# Surrogate-model predictions for possibly hypothetical materials

Crystal	Functional	Ideal work of separation (unrelaxed) [J/m^2]
Pb (111)/1L-BiOBr	ML-r²SCAN+rVV10	0.31
NiSi₂ (111)/1L-arsenene	ML-r²SCAN+rVV10	0.73
monolayer PtTe2 on IrO2(110)	ML-r²SCAN+rVV10	1.19
monolayer GaS on ZrC(100)	ML-r²SCAN+rVV10	0.50
Ni (100)/1L-ZrS₂	ML-r²SCAN+rVV10	2.08
monolayer α-In2Se3 (tetrahedral In down) on NiSi2(111)	ML-r²SCAN+rVV10	0.29
Au (111)/1L-WSSe (S side down)	ML-r²SCAN+rVV10	0.59
Pd (100)/1L-arsenene	ML-r²SCAN+rVV10	2.19
monolayer PbI2 on Pb(100)	ML-r²SCAN+rVV10	0.22
graphite/1L-SnSe	ML-r²SCAN+rVV10	0.35
monolayer InSe on MoSi2(110)	ML-r²SCAN+rVV10	0.79
Y (0001)/1L-MoSe₂	ML-r²SCAN+rVV10	2.04
Pd (110)/1L-MoSi₂N₄	ML-r²SCAN+rVV10	0.75
Tl (101̄0)/1L-h-BN	ML-r²SCAN+rVV10	0.26
ZrN (100)/1L-GeS	ML-r²SCAN+rVV10	1.36
NiTe₂/1L-WSSe (S side down)	ML-r²SCAN+rVV10	0.29